Surrogate-model predictions

surrogate HSE06 run on rutile TiO2, complex of the F_O substitutional defect and substitutional Ca on the Ti site at nearest-neighbour separation finished: binding energy (positive if they attract) (between neutral defects) = 2.76 eV
ML-predicted HSE06 run on wurtzite AlN, nearest-neighbour configuration of interstitial Al and the Mn_Al substitutional defect finished: binding energy (positive if they attract) (Mn_Al(-1) + Al_i(0) → Mn_Al–Al_i(-1)) = 1.82 eV
ML-HSE06 run on ZB GaAs, Te_As-K_i pair (remark: shallow levels aren't counted) finished: E(+2/0) − E_VBM = 1.29 eV
ML-estimated HSE06 run on InGaZnO4 [P2/m], complex of the Zn-on-Ga substitution and one Cd atom in place of a host Ga atom at nearest-neighbour separation, an ordered alloy finished: defect-pair binding energy for Cd_Ga(0) + Zn_Ga(0) → Cd_Ga–Zn_Ga(0) = 0.24 eV
estimated HSE06 run on 4H-SiC [P63mc], magnesium replacing a carbon atom paired with nitrogen in place of one carbon atom (remark: shallow levels aren't counted) finished: transition level above valence band (+1/0) = 1.11 eV
ML-predicted HSE06 run on zinc-blende InP [F-43m], Fe at an In site paired with a vacancy on the P site finished: Fermi-level-dependent binding energy at the valence band's top = 0.56 eV
ML-HSE06 run on quartz-type GeO2, Al in place of one Ge atom paired with As replacing an O atom (remark: shallow levels aren't counted) finished: transition level above valence band (+1/0) = 2.48 eV
ML-predicted HSE06 run on alpha-quartz SiO2 [P3221], Cd substituting for Si directly beside an extra Na atom between lattice sites (remark: shallow levels aren't counted) finished: thermodynamic +1/0 level above the valence band = 0.84 eV
surrogate HSE06 run on MoS2 [P63/mmc], P interstitial carrying total charge +3, bulk 2H finished: activation energy for migration = 1.44 eV
ML-HSE06 run on wurtzite GaN, Ta_Ga substitutional defect and Y at a site normally held by Ga side by side finished: pair binding energy for a Fermi level at the conduction band's bottom = 0.26 eV
surrogate HSE06 run on cubic Y2O3, Ag on Y's site next to interstitial H finished: neutral complex dissociation energy = 4.84 eV
ML-predicted HSE06 run on zinc-blende AlAs [F-43m], Ge atom occupying an Al site paired with La replacing an Al atom finished: binding energy in the neutral charge state = 0.08 eV
estimated r2SCAN run on germanium, O_Ge bound to a nearest-neighbour Ge vacancy with charge -2 finished: diffusion barrier = 1.22 eV
ML-predicted HSE06 run on hexagonal La2O3, yttrium atom occupying a lanthanum lattice site adjacent to a vanadium interstitial defect (remark: shallow levels aren't counted) finished: transition level above valence band (0/-1) = 4.65 eV
ML-predicted HSE06 run on cubic diamond (C), one N atom in an interstitial position paired with an extra Cr atom between lattice sites at nearest-neighbour distance finished: binding energy associated with Cr_i(+1) + N_i(-1) → Cr_i–N_i(0) = 4.01 eV
ML-HSE06 run on Hf0.5Zr0.5O2 in hafnia's polar orthorhombic form, with Hf and Zr in alternate (001) planes, Sr-on-Hf substitution with a single F interstitial as its nearest neighbour (remark: shallow levels aren't counted) finished: +1/0 level below the conduction band minimum = 4.95 eV